Predictions of a model fitted to DFT for possibly hypothetical materials (not calculations).

With ML-r2SCAN+rVV10, we obtain for tetragonal Sn(101) on a tetragonal MgF₂(110) substrate (remark: this method failed a lab check) a work of separation W_sep of 0.35 J/m².

Calculations on a MgY/InP(001) Schottky junction with ML-r2SCAN meta-GGA yield a specific interfacial energy of -2.05 J/m².

With ML-r2SCAN+rVV10 with HSE06 band edges, we obtain for Fm-3m LiF(100) on F-43m ZnTe(110) a hole barrier from LiF into ZnTe of -4.34 eV.

With ML-r2SCAN meta-GGA, we obtain for Ba3Sc2O7 (I4/mmm) an enthalpy of formation of -3.03 eV atom⁻¹.

With ML-r2SCAN+rVV10, averaged at 300 K, we obtain for FrTeO₂F (Pnma, orthorhombic) an average hole effective mass of 2.96 mₑ.

With ML-r2SCAN+rVV10, we obtain for melt-quenched amorphous ZnO–TeO₂–WO₃ (49 mol% ZnO, 43 mol% TeO₂, 8 mol% WO₃) (remark: a learned potential made the glass) a formation energy E_f of -1.49 eV atom⁻¹.

Calculations on melt-quenched amorphous ZrO₂–La₂O₃–Y₂O₃–SrO (45.8 mol% ZrO₂, 19.4 mol% La₂O₃, 19.4 mol% Y₂O₃, 15.3 mol% SrO) with ML-r2SCAN+rVV10 (remark: a learned potential made the glass) yield a ρ of 5.48 g/cm^3.

With ML-r2SCAN+rVV10, we obtain for amorphous Zr51Ti26Ta23 oxide (remark: a learned potential made the glass) a ρ of 5.81 g/cm^3.

Calculations on the SiHTeF (110) surface (P4bm, tetragonal) with ML-r2SCAN+rVV10 yield a surface energy γ of 0.25 J/m².

With ML-r2SCAN+rVV10 with HSE06 band edges, we obtain for As vacancy in Al4AsP3 (Amm2) (in the growth that favours it most) (remark: further charges may be stable) a defect formation energy with EF halfway between the VBM and CBM of 2.75 eV.

With ML-r2SCAN meta-GGA, we obtain for ScTa (Cmcm, orthorhombic) an electrical resistivity at 300 K of 72 μΩ·cm.

Calculations on a-Sc₂Zn₂O₅/single-layer MoSe₂ with ML-r2SCAN with hybrid band edges (remark: a learned potential made the glass; this method failed a lab check) yield a conduction-band offset ΔEc (barrier for electrons) of 1.60 eV.

With ML-r2SCAN+rVV10, we obtain for melt-quenched amorphous Sb₂₄Te₄₅Se₃₁ (at.%) (remark: a learned potential made the glass) a formation energy E_f of -0.02 eV atom⁻¹.

Calculations on AgAl on amorphous HfO2 with ML-r2SCAN meta-GGA (remark: a learned potential made the glass; this method failed a lab check) yield an effective gate work function φm,eff of 3.52 eV.

With ML-r2SCAN+U, we obtain for YO₂H (R3̄m, rhombohedral) a shear modulus of elasticity of 44.0 GPa.

With ML-r2SCAN meta-GGA, we obtain for Nd₂Pa₆Ni₂C₃Cl₇ (P3̄m1, trigonal) (remark: 4f levels left out) a predicted VBM–CBM gap of 0.00 eV.

With ML-r2SCAN with hybrid band edges, we obtain for a-Al₀.₅Ba₀.₅O₀.₇₆N₀.₃₃/4H-SiC (remark: a learned potential made the glass; this method failed a lab check) a conduction-band offset ΔEc (barrier for electrons) of 0.05 eV.

Calculations on In4Te3 (Pnnm) with ML-r2SCAN and r2SCAN+rVV10 yield an ε(0) of 31.0.

With ML-r2SCAN meta-GGA, we obtain for the SrTe₂ (100) surface (Pa3̄, cubic) an ionisation energy of 5.17 eV.

With ML-r2SCAN meta-GGA, we obtain for CaGaAu₃O₇ (Cmme, orthorhombic) (remark: without LO-TO splitting) an ω_max(Γ) of 719 cm-1.

Calculations on the GaBa₂TaO₆ (011) surface (P2₁/c, monoclinic) with ML-r2SCAN meta-GGA yield a surface energy γ of 1.12 J/m².

Calculations on amorphous Ba50Al50 oxide with ML-r2SCAN+rVV10 (remark: a learned potential made the glass) yield a formation energy E_f of -3.19 eV atom⁻¹.

Calculations on antisite gold on the aluminum sublattice in AuAlS₂ (Pccm, orthorhombic) (in the growth that favours it most) with ML-r2SCAN+rVV10 with HSE06 band edges (remark: further charges may be stable) yield a defect formation energy with EF halfway between the VBM and CBM of 1.35 eV.

Calculations on the In₀.₉₃₇₅Al₀.₀₆₂₅As₀.₈₇₅Sb₀.₁₂₅/Ga₀.₅₆₂₅Al₀.₄₃₇₅Sb interface on a (001) GaSb substrate with ML-HSE06 + SOC (remark: this method failed a lab check) yield a hole barrier from In₀.₉₃₇₅Al₀.₀₆₂₅As₀.₈₇₅Sb₀.₁₂₅ into Al₀.₄₃₇₅Ga₀.₅₆₂₅Sb of -0.31 eV.